These calculated values have been blurred a little, so none is exact

{"formula": "4H-silicon carbide", "sg": "P63mc", "case": "complex of a P-for-C substitution and an As-for-Si substitution", "xc": "approximate DFT-HSE06", "remark": "As_Si–P_C(+2) can rearrange into a lower defect", "binding energy (positive if they attract) (Fermi level at the valence band's top) [eV]": -0.71}
{"formula": "c-silicon", "case": "complex of an interstitial Fe atom and a substitutional Al atom", "xc": "approximate DFT-HSE06", "binding energy (positive if they attract) (between neutral defects) [eV]": 1.21}
{"formula": "wurtzite aluminum nitride", "case": "Al-vacancy-assisted migration of Al-site La, charge state -3", "xc": "approximate DFT-r2SCAN", "migration barrier (within the (0 0 1) plane) [eV]": 2.86}
{"formula": "hexagonal lanthanum oxide", "sg": "P-3m1", "case": "complex of a native O interstitial and a Ge-for-La substitution", "xc": "approximate DFT-HSE06", "binding energy (positive if they attract) (Ge_La(+1) + O_i(0) → Ge_La–O_i(+1)) [eV]": -0.41}
{"formula": "calcium fluoride (CaF2)", "sg": "Fm-3m", "case": "complex of a native F interstitial and an Y-for-Ca substitution", "xc": "approximate DFT-HSE06", "remark": "the host may rearrange around Y_Ca–F_i(-2); the host may rearrange around Y_Ca(-1)", "binding energy (positive if they attract) (Y_Ca(-1) + F_i(-1) → Y_Ca–F_i(-2)) [eV]": 0.16}
{"formula": "InGaZnO4", "sg": "P2/m", "case": "Sn on Ga's site next to a vacancy of Zn, an ordered alloy", "xc": "approximate DFT-HSE06", "remark": "the host may rearrange around Sn_Ga–v_Zn(+2); a lower state of Sn_Ga–v_Zn(+2) may be missing; the host may rearrange around v_Zn(+1); a lower state of v_Zn(+1) may be missing", "binding energy (positive if they attract) (Fermi level at the valence band's top) [eV]": 0.33}
{"formula": "garnet YAG", "case": "interstitial Ru diffusion, charge state +1, unpaired electrons: 1", "xc": "approximate DFT-HSE06", "migration barrier (along [1 1 1]) [eV]": 0.58}
{"formula": "monoclinic ZrO2", "sg": "P21/c", "case": "F on O's site next to a vacancy of Zr", "xc": "approximate DFT-HSE06", "remark": "the host may rearrange around F_O–v_Zr(0); F_O–v_Zr can rearrange into a lower defect", "transition level above valence band (0/-3) [eV]": 1.75}